Estimates, from a fitted model

compound | ML-estimated formation enthalpy [eV per atom]
C3I4: 0.41
LuZrO4: -3.7
Cs2SiCl6: -1.9
Mo0.97Pt1.03: -0.30
Co2O3 (Fdd2, no. 43): -1.2
S3Ni: -0.33
Eu2Hf2O7: -3.7
In0.76Ga0.24N: -0.22